Estimated by a model fitted to DFT

{"formula": "Bi(0001)/AlNbO₄(110) interface", "xc": "estimated r2SCAN+rVV10", "remark": "this method failed a lab check: work of separation", "work of separation [J/m^2]": 0.39}
{"formula": "ScTe(10-11)/hexagonal NbN(10-10) interface", "xc": "estimated r2SCAN+rVV10", "work of separation [J/m^2]": 2.17}